formula  method  dens. [g cm⁻³]
amorphous Sb35As18Se47  an ML model of a learned potential  5.10
a-Si0.05Te0.95  an ML model of a learned potential  5.65